Machine-learning estimates, not calculations

formula & method & remark & interfacial work of separation [J/m2] \\
\hline
SrGa4(101) (I4/mmm)/KBrO3(11-20) (R3m) & ML-predicted r²SCAN+rVV10 & this method failed a lab check: work of separation & 0.88 \\
ZrRh3(110) (Pm-3m)/SrSnO3(001) (Pnma) & ML-predicted r²SCAN+rVV10 & this method failed a lab check: work of separation & 2.62 \\
W(110) (Im-3m)/NiGe(001) (Pnma) & ML-predicted r²SCAN+rVV10 & - & 3.73 \\
Mg3Sb2(10-11) (P-3m1)/GeSe(100) (Pnma) & ML-predicted r²SCAN+rVV10 & - & 0.47 \\
AgMg(110) on ScN(001) (rock salt structure) & ML-predicted r²SCAN+rVV10 & this method failed its lab check & 1.03 \\
ZnS(100) (F-43m)/Rh2O3(100) (Pbcn) & ML-predicted r²SCAN+rVV10 & - & 1.93 \\
Si2N2O(100) (Cmc2_1)/RbAgO(101) (I4/mmm) & ML-predicted r²SCAN+rVV10 & - & 0.77 \\
LaCuO3(01-12) (R-3c)/TiAl3(001) (I4/mmm) & ML-predicted r²SCAN+rVV10 & - & 6.99 \\
Cu3Au(110) (Pm-3m)/Sr3P2O8(01-12) (R-3m) & ML-predicted r²SCAN+rVV10 & this method failed a lab check: work of separation & 0.92 \\
YGe3(010) (Cmcm)/ScRh3(100) (Pm-3m) & ML-predicted r²SCAN+rVV10 & - & 5.46 \\
P6/mmm LaGa2(0001) on Pm-3m LaZn(110) & ML-predicted r²SCAN+rVV10 & - & 2.52 \\
Pnma Cr3C(010) on P42/mnm MgH2(101) & ML-predicted r²SCAN+rVV10 & this method failed a lab check: work of separation & 2.85 \\